Calculated results with some random noise added

approximate HSE06 run on 4H-silicon carbide (P63mc), Ti_Si–Va_Si (remark: Ti_Si–v_Si(0) can rearrange into a lower defect; Ti_Si–v_Si can rearrange into a lower defect; v_Si can rearrange into a lower defect) finished: E_bind (Ti_Si (q = 0) + Va_Si (q = 0) → (Ti_Si-Va_Si) (q = 0), positive = bound) = -0.4 eV
approximate HSE06 run on gallium(III) nitride, Ca_Ga–Zn_Ga finished: E_bind (Ca_Ga (q = 0) + Zn_Ga (q = -1) → (Ca_Ga-Zn_Ga) (q = -1), positive = bound) = 0.14 eV
approximate HSE06 run on monoclinic hafnia (P21/c), Ba_Hf–Y_Hf finished: E_bind (Ba_Hf (q = -2) + Y_Hf (q = -1) → (Ba_Hf-Y_Hf) (q = -3), positive = bound) = -0.11 eV
approximate HSE06 run on silicon, Al_Si–O_i finished: E_bind (neutral defects, positive = bound) = 0.94 eV